Rough figures, taken from calculations and perturbed at random

formula, space group, case, functional, remark, result
α-Al2O3, -, complex of one F atom in place of a host O atom and the Ga-on-Al substitution at nearest-neighbour separation, approximate HSE06, -, neutral complex dissociation energy 1.44 eV
diamond (C), -, interstitial C next to interstitial C, approximate HSE06, -, binding energy evaluated at the conduction band's bottom 5.72 eV
bulk 2H-MoS2, -, P on S's site next to Ta on Mo's site, approximate HSE06, -, position of the 0/-1 level above the VBM 0.5 eV
wurtzite GaN, P63mc, substitutional O on the N site with one As atom in place of a host N atom as its nearest neighbour, approximate HSE06, -, energy gain upon As_N(0) + O_N(+1) → As_N–O_N(+1) 0.25 eV
monoclinic HfO2, -, single La atom replacing Hf paired with the Al-on-Hf substitution at nearest-neighbour distance, approximate HSE06, -, binding energy at E_F = the conduction band's bottom 0.79 eV
HfZrO4, Pc, "lanthanum substituting for zirconium, an ordered alloy", approximate HSE06, the host may rearrange around La_Zr(+1), thermodynamic charge transition level (+1/0) from the valence band 1.08 eV
zinc-blende AlAs, -, Ge interstitial with charge +2, approximate HSE06, -, hopping barrier for long-range diffusion (in all three dimensions) 1.66 eV
4H-SiC, -, complex of substitutional Sc on the Si sublattice and an O atom at an interstitial site, approximate HSE06, -, (+1/0) level measured from the valence band maximum 0.04 eV
h-BN, P63/mmc, interstitial H next to interstitial H, approximate HSE06, -, "0/-2 level, VBM-referenced 4.85 eV"
hexagonal La2O3, -, "nearest-neighbor pair of an extra, interstitial O atom and substitutional Ge on the La sublattice", approximate HSE06, some electrons of Ge_La–O_i(-5) may be the host's own; the host may rearrange around Ge_La–O_i(-5), binding energy (positive if they attract) (Ge_La(-3) + O_i(-2) → Ge_La–O_i(-5)) -0.55 eV
quartz (SiO2), P3221, C on the Si site paired with a Li_i interstitial, approximate HSE06, C_Si–Li_i can rearrange into a lower defect; the host may rearrange around Li_i(-1), fixed-charge binding energy for C_Si(0) + Li_i(-1) → C_Si–Li_i(-1) 2.13 eV
TiO2, I41/amd, "diffusing Ru interstitials carrying total charge +2, anatase", approximate HSE06, -, rate-limiting migration barrier (in all three dimensions) 2.1 eV